Surrogate-model predictions

[ML-HSE06] α-Al2O3, single Zr atom replacing Al next to Sn at a site normally held by Al (remark: shallow levels aren't counted): 0/-1 level below the conduction band minimum = 1.48 eV
[ML-estimated r2SCAN] AlAs in F-43m, germanium migration by the interstitial mechanism, zinc-blende, charge 0: migration enthalpy = 0.96 eV
[ML-estimated HSE06] orthorhombic Si2N2O, nearest-neighbor pair of interstitial cobalt and a vacancy on the silicon site: binding energy (positive if they attract) (v_Si(-2) + Co_i(+1) → v_Si–Co_i(-1)) = 4.21 eV
[estimated HSE06] rhombohedral LaAlO3 in R-3c, Fe on La's site next to interstitial Na (remark: shallow levels aren't counted): transition level above valence band (+1/0) = 2.43 eV
[ML-HSE06] rutile TiO2 in P42/mnm, Mg_Ti substitution paired with a nickel atom at an interstitial site: binding energy of the pair in charge state -1 = 0.36 eV
[ML-HSE06] zinc-blende SiGe, V_Ge-Na_i pair, an ordered alloy: binding energy (positive if they attract) (v_Ge(0) + Na_i(+1) → v_Ge–Na_i(+1)) = 0.62 eV
[surrogate HSE06] wurtzite GaN, Be-on-Ga substitution adjacent to the O interstitial: neutral-state association energy = 1.43 eV
[surrogate HSE06] zinc-blende GaAs, Cu_Ga-W_Ga complex (remark: shallow levels aren't counted): E(0/-1) − E_VBM = 0.78 eV
[estimated HSE06] zinc-blende ZnSe, Mg on the Zn site paired with an extra, interstitial Be atom: binding energy evaluated at mid-gap = 0.12 eV
[ML-predicted r2SCAN] BeO, Zr_Be with a neighbouring V_Be, q = 0, wurtzite: migration barrier = 2.51 eV
[ML-estimated HSE06] wurtzite AlN in P63mc, Ti on Al's site next to interstitial H (remark: shallow levels aren't counted): position of the -1/-2 level above the VBM = 5.57 eV
[ML-estimated HSE06] 4H-SiC, single H atom replacing Si and Ca substituting for C side by side: complex binding energy, Ca_C(+3) + H_Si(-1) → Ca_C–H_Si(+2) = 5.07 eV
[surrogate HSE06] h-BN in P63/mmc, B_N-La_B complex (remark: shallow levels aren't counted): -1/-2 level, VBM-referenced = 4.67 eV
[ML-estimated r2SCAN] In2O3 in Ia-3, interstitial Cr diffusion, bixbyite, charge +4: migration enthalpy = 1.49 eV
[ML-HSE06] hexagonal La2O3 in P-3m1, Zn_La-Ni_i pair (remark: shallow levels aren't counted): +2/+1 ionization level above the VBM = 1.03 eV
[ML-predicted DFT-HSE06] diamond-cubic Ge in Fd-3m, Se on Ge's site next to vanadium (V, which isn't a vacancy) on Ge's site: pairing energy (positive means attraction) for E_F at the CBM = 1.3 eV
[ML-estimated HSE06] HfZrO4 in Pc, Ga_Zr-La_Zr complex, an ordered alloy: binding energy (positive if they attract) (Fermi level at the host's own trapped hole's level) = 0.98 eV
[estimated HSE06] 2H-MoS2 in P63/mmc, Ge at a site normally held by Mo with the O_S substitutional defect as its nearest neighbour: complex binding energy for total charge -1 = 0.17 eV
[ML-predicted r2SCAN] SiO2, C(i) in the -2 charge state, α-quartz: migration barrier = 2.16 eV
[ML-estimated r2SCAN] rhombohedral YOF, -1 state of interstitial Sb: activation energy for migration = 1.15 eV
[estimated HSE06] zinc-blende BAs, Nb interstitial in charge state +2: migration barrier = 3.05 eV
[estimated HSE06] HfO2 in Pca21, tungsten replacing a hafnium atom beside a silicon atom occupying a hafnium site: defect-pair binding energy for Si_Hf(-2) + W_Hf(-6) → Si_Hf–W_Hf(-8) = -0.93 eV
[ML-estimated HSE06] litharge-type SnO, single Li interstitial with one Si atom in place of a host O atom as its nearest neighbour (remark: shallow levels aren't counted): ε(+5/+1) − E_V = 0.08 eV
[ML-r2SCAN] WSe2 in P63/mmc, interstitial Mo diffusion, bulk 2H, charge +1: hopping barrier for long-range diffusion = 1.38 eV